Values estimated by a neural network for known or invented materials

[ML-r2SCAN] ZrBiO4 [P-1]: enthalpy of formation = -2.4 eV per atom
[ML-r2SCAN] huntite (CaMg3C4O12): ε(0) = 8
[ML-HSE06 + SOC] In0.0625Ga0.9375P0.125Sb0.875–MgSe1−xTex (x = 0.75) heterointerface, strained to CdSe0.6875Te0.3125 (110) (remark: this method failed a lab check): conduction-band offset (MgSe0.25Te0.75 minus In0.0625Ga0.9375P0.125Sb0.875) = 1.0 eV
[ML-r2SCAN+rVV10] Ag2Te2Se [C2/m]: plasma frequency = 3.3 eV
[ML-r2SCAN] Zn6O5F2 [I-4m2]: electronic part of the relative permittivity at the r²SCAN level = 3.7
[ML-HSE06] Ta2MoC6 [Pmmm]: estimated energy gap = 0.0 eV
[ML-r2SCAN] RbRu2O3(OH) [R-3m]: enthalpy of formation = -1.2 eV per atom
[ML-r2SCAN+rVV10, quasi-harmonic to first order] Ag2SrBaGeTe4 [Pm]: r2SCAN-calculated average linear thermal expansivity at room temperature = 17 10⁻⁶/K